Formula; Symmetry; System; Functional; Remark; Result
SrO(100) deposited on SrGd₂O₄(100); -; -; ML-r2SCAN+rVV10 with HSE06 band edges; 4f levels left out; VBO (SrO relative to SrGd₂O₄) 0.13 eV
hexagonal titanium; P6₃/mmc, no. 194; isolated Cu solute atom; ML-DFT (r2SCAN); -; solution enthalpy referenced to the pure solute element 0.38 eV
tetragonal cadmium(II) selenide; P4₂/mnm, no. 136; -; ML-r2SCAN+rVV10; without LO-TO splitting; highest Γ-point phonon frequency 203 cm⁻¹
orthorhombic ordered Mg₀.₇₅Hg₀.₂₅Te; Pmn2₁, no. 31; substitutional Ru impurity at the Mg site (Ru_{Mg}), under the most favorable growth conditions for the defect; ML-r2SCAN+rVV10 with HSE06 band edges; further charges may be stable; E_form (EF at midgap) 2.00 eV
Pnma PdSi(101) on F-43m SiC(100); -; -; ML-r2SCAN+rVV10 with HSE06 band edges; this method failed a lab check; n-type Schottky barrier height 0.60 eV
CaY2Si3O10; P-1; Ca vacancy, in the growth that favours it most; ML-r2SCAN with HSE06 band edges; further charges may be stable; E_form (EF at midgap) 0.52 eV
monoclinic La₂GaGe; P2₁/m, no. 11; -; ML-DFT-PBEsol; -; shear modulus G 36.9 GPa
amorphous (B₂O₃)₀.₃₀₅(SiO₂)₀.₄₇₃(Al₂O₃)₀.₂₂₁; -; -; ML-r2SCAN+rVV10; a learned potential made the glass; Young's modulus 57 GPa